# Properties predicted by machine learning for possibly hypothetical materials (not calculations)

According to ML-r²SCAN and r²SCAN+rVV10, rhombohedral CsPd<sub>2</sub>S<sub>3</sub> in R-3m has an ε<sub>s</sub> of 10.4.

According to ML-r²SCAN+U and HSE06, rhombohedral Fe<sub>3</sub>WO<sub>6</sub> in R-3 has an ε<sub>s</sub> of 27.0.

At the ML-r²SCAN+rVV10 level, the VRuS<sub>4</sub> bilayer (remark: this method failed a lab check) shows an energy per unit area required to separate the layers of 0.378 J/m².

At the ML-r²SCAN+D3 level, amorphous Ge<sub>0.09</sub>Si<sub>0.04</sub>Te<sub>0.12</sub>Se<sub>0.75</sub> (remark: a learned potential made the glass) shows a predicted E<sub>gap</sub> (excl. tail states) of 1.49 eV.

At the ML-r²SCAN level, hexagonal Sc<sub>3</sub>SeS<sub>2</sub> in P6<sub>3</sub>/mmc shows an enthalpy of formation of -2.00 eV atom⁻¹.

At the ML-r²SCAN level, monoclinic SrU<sub>2</sub>O<sub>7</sub> in C2/c shows an enthalpy of formation of -3.37 eV atom⁻¹.

At the ML-r²SCAN level, orthorhombic Sr<sub>3</sub>SnOTe<sub>4</sub> in Cmc2<sub>1</sub> shows an enthalpy of formation of -1.66 eV atom⁻¹.

At the ML model of a learned potential level, amorphous As48Ga19Te33 shows a mass density of 5.06 g/cm3.

At the ML-r²SCAN level, a (010)-oriented monoclinic ordered BaSn<sub>1.5</sub>Ge<sub>1.5</sub> surface in Cm shows a work function Φ of 3.48 eV.

According to ML-PBEsol, a (010)-oriented orthorhombic ThNbN<sub>3</sub> surface in Pmn2<sub>1</sub> has an ionisation energy of 5.23 eV.

At the ML-r²SCAN+rVV10 level, amorphous Zn<sub>0.38</sub>Sr<sub>0.35</sub>In<sub>0.24</sub>Si<sub>0.03</sub>O<sub>1.15</sub> (remark: a learned potential made the glass) shows a mass density of 5.39 g/cm3.

At the ML-r²SCAN+rVV10 level, the ThO<sub>2</sub> (111)/hexagonal Co (0001) interface, lattice match 2 (remark: this method failed a lab check) shows a work per unit area to separate the interface into two free surfaces of 1.55 J/m².